Estimates, from a fitted model

# ML-estimated Debye temperature θ_D [K]; ML-estimated formation enthalpy [eV per atom]; ML-estimated volume per atom [Å³]
Cr1 O3 Si1 | 584, -2.7, 10.88
Si$_{0.01}$AsB$_{0.99}$ [F$\bar{4}$3m] | 657, -0.18, 13.68
Mo$_5$P$_{1.36}$B$_{1.64}$ | 477, -0.42, 12.63
Au7B3 | 179, 0.18, 14.18
SnCuZr | 333, -0.48, 18.60
ZrNi$_{0.047}$Te$_3$Pd$_{0.003}$ | 184, -0.8, 28.7
VNdSi$_3$ | 467, -0.63, 16.98
Er$_2$InAu$_2$ | 199, -0.8, 22.4
FeCoBaAs$_2$ | 294, -0.65, 20.3
Sn$_{0.8842}$Ge$_{0.0982}$Te | 192, -0.30, 31.3
SnTlCe | 186, -0.58, 28.4
CeAl8Fe2 | 460, -0.37, 16.34
PdFeYSi$_2$ | 392, -0.79, 15.91
Sr$_2$CuTe$_{0.73}$W$_{0.27}$O$_6$ | 398, -2.3, 12.48
Ir$_2$Zn$_2$La | 213, -0.49, 18.63
Ir0.66Rh0.34 | 439, 0.00, 13.96
YbCr$_{0.16}$Ag$_{3.84}$ [I4/m] | 194, -0.16, 19.72
ScLaSSeO | 298, -2.9, 20.5
BaH4N6O2 | 260, -0.43, 11.30
Pt$_2$MnGe [Fm$\bar{3}$m] | 182, -0.50, 14.90
FeSbSeO [P4/nmm] | 228, -0.79, 19.13
Cu0.94Au0.06 | 325, -0.01, 12.08
MnCeGe$_3$ | 270, -0.54, 19.01
Ru$_2$Sn$_2$La | 240, -0.50, 21.4
Hf$_{0.05}$Zr$_{0.95}$O$_2$ | 572, -3.8, 11.44
LaAl0.28Ni4.72 | 371, -0.29, 14.48
Co$_2$Er$_2$Ge | 285, -0.54, 18.05
Fe$_4$Ce$_3$Ge$_4$ | 295, -0.56, 18.66
Au$_3$CrBa | 159, -0.41, 22.2
SeC$_6$ | 398, 0.31, 12.82
CeGeAg$_2$ | 202, -0.45, 21.2
Na0.57Ag0.03CoO2 | 385, -1.4, 10.70